Calculated results with some random noise added

Calculations on B on Ga's site next to C on N's site in wurtzite GaN in P63mc with approximate HSE06 yield a (0/−1) acceptor level below the conduction band of 2.4 eV.

With approximate HSE06, we obtain for the Si$_{Hf}$–Ti$_{Hf}$ pair in HfO$_2$ in Pca2$_1$ a (−2/−3) triple acceptor level below the conduction band of 0.9 eV.